Estimates, from a fitted model

# ML-estimated atomic volume [Å³]; ML-estimated enthalpy of formation [eV per atom]; ML-estimated thermal conductivity [W/(m K)]; ML-estimated hardness [GPa]; ML-estimated shear modulus [GPa]
SnAuHf, 20.1, -0.50, 12.4, 3.21, 52
Ce0.7Sm0.3NiGe2, 18.39, -0.76, 12.0, 4.78, 54
P4Co2O, 13.25, -0.71, 9.1, 11.3, 90
BiRh3, 15.92, -0.08, 19.7, 2.42, 66
NiH9C4SCl, 10.49, -0.15, 1.99, 1.39, 7.1
Mg2S3H8N2O12, 9.52, -1.45, 1.49, 1.91, 24
Sn0.9B0.1O2, 11.63, -2.01, 23.8, 11.4, 90
C6H9ZnCl2O3S, 11.80, -0.49, 1.32, 1.19, 7.0